Surrogate-model predictions for possibly hypothetical materials:

ML-r2SCAN with HSE06's shift gives non-crystalline hafnium lutetium lanthanum oxynitride (Lu/(Hf+Lu+La) = 0.18, La/(Hf+Lu+La) = 0.13, N/(N+O) = 0.5) (remark: a learned potential made the glass; this method failed a lab check) a predicted optical band gap Eg from the Tauc plot of 3.2 eV.
ML-r2SCAN with HSE06's shift gives non-crystalline silicon barium boron oxynitride (Ba/(Si+Ba+B) = 0.39, B/(Si+Ba+B) = 0.14, N/(N+O) = 0.41) (remark: a learned potential made the glass; this method failed a lab check) a predicted optical band gap Eg from the Tauc plot of 4.3 eV.
ML-r2SCAN with HSE06's shift gives amorphous Si66Hf34 oxynitride with 74% N (remark: a learned potential made the glass; this method failed a lab check) a predicted optical band gap Eg from the Tauc plot of 3.7 eV.
ML-r2SCAN with HSE06's shift gives amorphous Hf75Ta25 oxide (remark: a learned potential made the glass; this method failed a lab check) a predicted optical band gap Eg from the Tauc plot of 5.0 eV.
ML-r2SCAN with HSE06's shift predicts that amorphous Si24Ge14Te49Se13 (remark: a learned potential made the glass; this method failed a lab check) has a predicted optical band gap Eg from the Tauc plot of 1.0 eV.
ML-r2SCAN with HSE06's shift gives non-crystalline Si0.7Zr0.17Ca0.13O1.87 (remark: a learned potential made the glass; this method failed a lab check) a predicted optical band gap Eg from the Tauc plot of 6.0 eV.
ML-r2SCAN with HSE06's shift predicts that non-crystalline La0.19Si0.19Te0.53Se0.09 (remark: a learned potential made the glass; this method failed a lab check) has a predicted optical band gap Eg from the Tauc plot of 1.5 eV.
ML-r2SCAN with HSE06's shift predicts that non-crystalline Ge0.45Si0.27Se0.28 (remark: a learned potential made the glass; this method failed a lab check) has a predicted optical band gap Eg from the Tauc plot of 0.9 eV.